Specification: ML-estimated Debye characteristic temperature of CeSbPt, 250 K
Specification: ML-estimated Debye characteristic temperature of NdSnPd₂, 200 K